Estimates for ideal, clean interfaces

Within ML-predicted r2SCAN+rVV10, rhombohedral diyttrium carbide (0001)/trigonal zirconium disulfide (0001) (remark: this method failed a lab check: work of separation) is found to have a work of separation W_sep of 3.05 J/m².

cubic SrTl(110)/cubic palladium(100) was studied in ML-predicted r2SCAN+rVV10, where its work of separation W_sep equals 3.13 J/m².

P21/c Pd7Se2(001) on Pmmn CuTe(001) was studied in ML-predicted r2SCAN+rVV10, where its work of separation W_sep equals 1.02 J/m².

rhombohedral bismuth(011̄5)/cubic germanium(111) was studied in ML-predicted r2SCAN+rVV10 (remark: this method failed a lab check: work of separation), where its work of separation W_sep equals 1.19 J/m².

Within ML-predicted r2SCAN+rVV10, cubic LaRu₂(111)/cubic LaMg₃(111) is found to have a work of separation W_sep of 3 J/m².

Within ML-predicted r2SCAN+rVV10, I4/mmm WSi2(110) on Pnma SrRuO3(010) is found to have a work of separation W_sep of 2.93 J/m².

cubic potassium oxide (111)/monoclinic yttrium disilicate (110) was studied in ML-predicted r2SCAN+rVV10, where its work of separation W_sep equals 0.76 J/m².

Within ML-predicted r2SCAN+rVV10, cubic HoTl(100)/cubic barium oxide (100) (remark: this method failed a lab check: work of separation) is found to have a work of separation W_sep of 1.79 J/m².

Within ML-predicted r2SCAN+rVV10, cubic aluminum arsenide (110)/orthorhombic antimony selenide (100) is found to have a work of separation W_sep of 0.45 J/m².

Within ML-predicted r2SCAN+rVV10, I4/mmm TiGa3(101) on I4/mcm W5Si3(110) is found to have a work of separation W_sep of 3.81 J/m².

orthorhombic dicobalt silicide (001)/cubic chromium nitride (100) was studied in ML-predicted r2SCAN+rVV10 (remark: this method failed a lab check: work of separation), where its work of separation W_sep equals 2.06 J/m².

Within ML-predicted r2SCAN+rVV10, cubic dirhodium phosphide (111)/titanium disilicide (001) [Cmcm] is found to have a work of separation W_sep of 3.17 J/m².